Compound & Symmetry & Theory & v$_{t}$ [km s⁻¹] \\
\hline
Y$_{6}$VO$_{12}$ & R-3 & ML-r2SCAN & 3.64 \\
MoPd$_{5}$Sn$_{4}$ & P4/mmm & ML-r2SCAN & 1.77 \\
LaTi2Co2 & I4/mmm & ML-r2SCAN & 2.24 \\
CuRhO$_{3}$ & Cmmm & ML-r2SCAN & 2.65 \\
PdGaAs4 & I41/amd & ML-r2SCAN & 2.12 \\
Zr$_{3}$AlGa$_{3}$Sn$_{6}$ & P-3m1 & ML-r2SCAN & 2.23 \\
ZrMoSi & Pnma & ML-r2SCAN & 3.90 \\
Sr$_{6}$La$_{2}$ScAg$_{3}$S$_{12}$ & P2 & ML-r²SCAN+rVV10 & 2.56 \\
BaCoZnP & P4/nmm & ML-r²SCAN+rVV10 & 1.96 \\
ScMg$_{2}$Ga & P4/mmm & ML-r2SCAN & 3.19 \\
Cr$_{3}$In$_{2}$Ag$_{3}$Te$_{9}$ & P2$_{1}$/c & ML-r²SCAN+rVV10 & 1.72 \\
Ca$_{4}$IrSi$_{12}$ & Im-3m & ML-r2SCAN & 3.61 \\
HoTi$_{2}$Nb$_{4}$ & I4/mmm & ML-r2SCAN & 1.87 \\
La$_{4}$GeSbS$_{2}$ & P2/m & ML-r²SCAN+rVV10 & 2.62 \\
Zr4AgIn3 & I4/mmm & ML-r2SCAN & 2.33 \\
As$_{4}$N & Pm-3m & ML-r2SCAN & 3.02 \\